Estimates from a network trained on simulations for known or invented materials (not first-principles results)

ML-r2SCAN meta-GGA run on GaYPd2 (P4/mmm) finished: reflectance at 450 nm = 40 %
ML-r2SCAN meta-GGA run on LiGaSb (F-43m) finished: reflectance at 450 nm = 44 %
ML-r2SCAN meta-GGA run on Sc3VGa3Sn2 (P-62m) finished: reflectance at 450 nm = 51 %
ML-r2SCAN meta-GGA run on Y2PtCu (P21/m) finished: reflectance at 450 nm = 41 %
ML-r2SCAN meta-GGA run on Ag5Se2F (Cm) finished: reflectance at 450 nm = 32 %
ML-r2SCAN meta-GGA run on ScTi2Ni2 (P4/mbm) finished: reflectance at 450 nm = 50 %
ML-r2SCAN meta-GGA run on LaSnZn17 (R3m) finished: reflectance at 450 nm = 76 %
ML-r2SCAN meta-GGA run on Au4Tl3Ge (Cm) finished: reflectance at 450 nm = 68 %
ML-r2SCAN meta-GGA run on Cu5GeIr3Rh3 (Immm) finished: reflectance at 450 nm = 62 %
ML-r2SCAN meta-GGA run on Ni5Hg19 (I4/m) finished: reflectance at 450 nm = 64 %
ML-r2SCAN meta-GGA run on NaSr4PdW2N2 (P4/mmm) finished: reflectance at 450 nm = 40 %
ML-r2SCAN meta-GGA run on SrLa3Pd8 (R3m) finished: reflectance at 450 nm = 50 %
ML-r2SCAN meta-GGA run on InNiAu (Cmcm) finished: reflectance at 450 nm = 53 %
ML-r2SCAN meta-GGA run on Mn4NbV8Zn21 (P4/mcc) finished: reflectance at 450 nm = 52 %
ML-r2SCAN meta-GGA run on La3Mg2CoNi18 (R-3m) finished: reflectance at 450 nm = 57 %
ML-r2SCAN meta-GGA run on La2Rh2Zr (C2/c) finished: reflectance at 450 nm = 51 %
ML-r2SCAN meta-GGA run on Ca5Ga9 (Cmcm) finished: reflectance at 450 nm = 58 %
ML-r2SCAN meta-GGA run on Ba4Rh3Si5 (C2/m) finished: reflectance at 450 nm = 38 %
ML-r2SCAN meta-GGA run on Ir2Rh2Sn (C2/c) finished: reflectance at 450 nm = 63 %
ML-r2SCAN meta-GGA run on Co2NiInC (P4/mmm) finished: reflectance at 450 nm = 36 %
ML-r2SCAN meta-GGA run on HfRu3Be2 (Pmc21) finished: reflectance at 450 nm = 53 %
ML-r2SCAN meta-GGA run on Y2Au7Ge (P-4m2) finished: reflectance at 450 nm = 47 %
ML-r2SCAN meta-GGA run on YNi2Sc2 (I4/mmm) finished: reflectance at 450 nm = 48 %
ML-r2SCAN meta-GGA run on HfZr5Ge3 (P63/mcm) finished: reflectance at 450 nm = 48 %
ML-r2SCAN meta-GGA run on Pd2Au5Zn5 (C2/m) finished: reflectance at 450 nm = 52 %
ML-r2SCAN meta-GGA run on CsHf6Zr3N12 (P-42m) finished: reflectance at 450 nm = 25 %
ML-r2SCAN+rVV10 run on Li3Te2S (Immm) finished: reflectance at 450 nm = 43 %
ML-r2SCAN meta-GGA run on Rh2AuIn2 (P4/mbm) finished: reflectance at 450 nm = 42 %
ML-r2SCAN meta-GGA run on MoNi6Ga (Pmm2) finished: reflectance at 450 nm = 65 %
ML-r2SCAN meta-GGA run on Ba12Fe6In (P4222) finished: reflectance at 450 nm = 48 %
ML-r2SCAN+rVV10 run on GaGe3Pt6Au2Se14 (P-1) finished: reflectance at 450 nm = 43 %
ML-r2SCAN meta-GGA run on Y15Ta3Mn2In2Rh16 (P4/mmm) finished: reflectance at 450 nm = 44 %